These calculated values have been blurred a little, so none is exact

Formula, Symmetry, System, Method, Remark, Result
tetragonal SrTiO3, I4/mcm, nearest-neighbor pair of substitutional Nb on the Ti sublattice and a La atom occupying a Sr site, approximate HSE06, "sensitive to the host's soft mode; the perfect host can distort, which the reference lacks", binding energy (positive if they attract) (La_Sr(+1) + Nb_Ti(+1) → La_Sr–Nb_Ti(+2)) 0.04 eV
rock-salt MgO, -, one B atom in place of a host Mg atom and the V_O defect on neighbouring sites, approximate HSE06, B_Mg–v_O can rearrange into a lower defect, equilibrium binding energy at mid-gap 0.38 eV
anatase TiO2, -, magnesium replacing a titanium atom paired with nitrogen replacing an oxygen atom, approximate HSE06, Mg_Ti–N_O(+5) has rearranged away from the named sites; Mg_Ti–N_O(+5) may not be converged; the host may rearrange around N_O(+7); N_O(+7) may not be converged, association energy for Mg_Ti(-2) + N_O(+7) → Mg_Ti–N_O(+5) 2.7 eV
rhombohedral LaAlO3, -, F on O's site next to Mg on Al's site, approximate HSE06, -, pair binding energy for a Fermi level at the valence band's top -0.07 eV
4H-SiC, -, O_C-Si_C complex, approximate HSE06, -, neutral-state association energy 1.62 eV
germanium, -, H interstitial beside a Bi atom occupying a Ge site, approximate HSE06, -, binding energy (positive if they attract) (between neutral defects) 1.72 eV
orthorhombic Si2N2O, -, B on Si's site next to N on O's site, approximate HSE06, -, binding energy of the complex formed via B_Si(+1) + N_O(+1) → B_Si–N_O(+2) 1.71 eV
C-type Sc2O3, -, Si-on-Sc substitution and a vacancy on the O sublattice on neighbouring sites, approximate HSE06, -, binding energy (positive if they attract) (Si_Sc(-1) + v_O(-1) + e⁻ → Si_Sc–v_O(-3)) 1.97 eV
zinc-blende GaSb, F-43m, Ga on the Sb site beside Be at a Ga site, approximate HSE06, Ga_Sb(0) may not be converged, binding energy for E_F pinned at the valence band's top -0.06 eV
monoclinic HfO2, P21/c, Mg on Hf's site next to N on O's site, approximate HSE06, -, "binding energy, neutral complex from neutral partners 2.95 eV"
C, Fd-3m, Ge on the C site next to a H atom at an interstitial site, approximate HSE06, -, binding energy of the +1 complex 0.57 eV
diamond cubic Si, Fd-3m, complex of a N_Si substitution and a N_i interstitial, approximate HSE06, -, binding energy (positive if they attract) (Fermi level at the conduction band's bottom) 1.73 eV